Machine-learning estimates, not calculations

Formula  Method  Remark  Result
NbO(110)–Mo(110) interface  estimated r2SCAN+rVV10  this method has passed no lab check, and failed one on pairs that react  reversible work per unit area to separate the interface into two free surfaces 3.64 J m⁻²
hexagonal Re(10-10)/hexagonal Er(10-11) stack  estimated r2SCAN+rVV10  -  work per unit area to separate the interface into two free surfaces 3.94 J m⁻²
Fd-3m YRh2(110) on P-3m1 CaZn2P2(0001)  estimated r2SCAN+rVV10  this method failed a lab check: work of separation  work per unit area to separate the interface into two free surfaces 2.34 J m⁻²
orthorhombic Ca2SnO4(101)/tetragonal Ca4P2O(001) stack  estimated r2SCAN+rVV10  -  work per unit area to separate the interface into two free surfaces 1.03 J m⁻²
hexagonal V2AlC(0001)/orthorhombic CrB(010) stack  estimated r2SCAN+rVV10  -  work per unit area to separate the interface into two free surfaces 5.99 J m⁻²
P21/m MoTe2(001) on P42/mnm SnO2(101)  estimated r2SCAN+rVV10  this method failed a lab check: work of separation  work per unit area to separate the interface into two free surfaces 0.39 J m⁻²
Ti-ended Ti2SC(0001)–Os(0001) interface  estimated r2SCAN+rVV10  this method has passed no lab check, and failed one on pairs that react  reversible work per unit area to separate the interface into two free surfaces 5.65 J m⁻²
hexagonal CaP(10-10)/rhombohedral BiFeO3(11-20) stack  estimated r2SCAN+rVV10  -  work per unit area to separate the interface into two free surfaces 2.33 J m⁻²
rhombohedral Ti5Al2C3(0001)/cubic HoRh(111) stack  estimated r2SCAN+rVV10  -  work per unit area to separate the interface into two free surfaces 3.84 J m⁻²
rhombohedral Ni3Se2(01-12)/tetragonal Bi2O2Se(103) stack  estimated r2SCAN+rVV10  this method failed a lab check: work of separation  work per unit area to separate the interface into two free surfaces 0.5 J m⁻²
ZnWO4(010)–Ni(111) interface  estimated r2SCAN+rVV10  this method failed a lab check: a work of adhesion's change between two substrates  reversible work per unit area to separate the interface into two free surfaces 1.16 J m⁻²
cubic Fe3O4(110)/cubic InAs(110) stack  estimated r2SCAN+rVV10  this method failed a lab check: work of separation  work per unit area to separate the interface into two free surfaces 1.03 J m⁻²
P63/mmc Zn(0001) on Pnnm CuSe2(001)  estimated r2SCAN+rVV10  -  work per unit area to separate the interface into two free surfaces 0.96 J m⁻²
rhombohedral LaAlO3(10-14)/orthorhombic PtO2(100) stack  estimated r2SCAN+rVV10  -  work per unit area to separate the interface into two free surfaces 3.03 J m⁻²
Mo-ended Mo3Si(110)–Zr(0001) interface  estimated r2SCAN+rVV10  this method has passed no lab check, and failed one on pairs that react  reversible work per unit area to separate the interface into two free surfaces 4.44 J m⁻²
W-ended WC(0001)–Rh(001) interface  estimated r2SCAN+rVV10  this method has passed no lab check, and failed one on pairs that react  reversible work per unit area to separate the interface into two free surfaces 6.04 J m⁻²
orthorhombic BaI2(100)/tetragonal Ba2ZrS4(001) stack  estimated r2SCAN+rVV10  -  work per unit area to separate the interface into two free surfaces 0.38 J m⁻²
tetragonal SnF4(001)/orthorhombic Sb2Se3(100) stack  estimated r2SCAN+rVV10  -  work per unit area to separate the interface into two free surfaces 0.21 J m⁻²
cubic NbRh3(110)/cubic Cu(111) stack  estimated r2SCAN+rVV10  -  work per unit area to separate the interface into two free surfaces 3.59 J m⁻²
hexagonal TaB2(10-12)/orthorhombic K2Se3(110) stack  estimated r2SCAN+rVV10  this method failed a lab check: work of separation  work per unit area to separate the interface into two free surfaces 2.2 J m⁻²
cubic CoGa(110)/cubic KH(100) stack  estimated r2SCAN+rVV10  this method failed a lab check: work of separation  work per unit area to separate the interface into two free surfaces 0.53 J m⁻²
monoclinic MgV2O6(10-1)/cubic KTaO3(110) stack  estimated r2SCAN+rVV10  -  work per unit area to separate the interface into two free surfaces 0.7 J m⁻²
tetragonal Ta2Si(211)/cubic Ca(111) stack  estimated r2SCAN+rVV10  -  work per unit area to separate the interface into two free surfaces 2.23 J m⁻²
P42/mnm MoO2(100) on R-3m B6O(01-12)  estimated r2SCAN+rVV10  this method failed a lab check: work of separation  work per unit area to separate the interface into two free surfaces 3.79 J m⁻²
Pnma IrSi(011) on P4/mmm MnPt(001)  estimated r2SCAN+rVV10  -  work per unit area to separate the interface into two free surfaces 3.65 J m⁻²
cubic PdCu3(100)/rhombohedral Sr3P2O8(01-15) stack  estimated r2SCAN+rVV10  this method failed a lab check: work of separation  work per unit area to separate the interface into two free surfaces 1.05 J m⁻²
P63/mcm Sc5Ge3(10-10) on R-3m La2GeI2(0001)  estimated r2SCAN+rVV10  this method failed a lab check: work of separation  work per unit area to separate the interface into two free surfaces 0.75 J m⁻²
cubic LuRh2(100)/orthorhombic GdScO3(100) stack  estimated r2SCAN+rVV10  this method failed a lab check: work of separation  work per unit area to separate the interface into two free surfaces 2.22 J m⁻²
LiCl(110)–Hf(0001) interface  estimated r2SCAN+rVV10  this method failed a lab check: a work of adhesion's change between two substrates  reversible work per unit area to separate the interface into two free surfaces 0.79 J m⁻²
TeO2(101)–Cr(110) interface  estimated r2SCAN+rVV10  this method failed a lab check: a work of adhesion's change between two substrates  reversible work per unit area to separate the interface into two free surfaces 3.49 J m⁻²
cubic SnTe(111)/orthorhombic Ag2BaSnS4(010) stack  estimated r2SCAN+rVV10  -  work per unit area to separate the interface into two free surfaces 0.39 J m⁻²
Pnma PdGe(111) on Fm-3m ZrC(100)  estimated r2SCAN+rVV10  -  work per unit area to separate the interface into two free surfaces 2.04 J m⁻²